# ML estimates (not first-principles results)

ML-r²SCAN run on crystalline Nb3TaN4 on amorphous Al2O3 (remark: a learned potential made the glass) finished: unrelaxed W_sep = 0.96 J/m^2
ML-r²SCAN run on monoclinic Ba8Gd4TaAs3O24 in No. 6 finished: hole effective mass mh* = 3.7 m_0
ML-r²SCAN with HSE06 band edges run on orthorhombic Na2PtSe2 in No. 36, F_Se (remark: further charges may be stable) finished: ε(+/0) − Ev = 0.75 eV
ML-r²SCAN+rVV10 run on orthorhombic TlPbCl3 in No. 63 finished: estimated VBM–CBM gap = 3.23 eV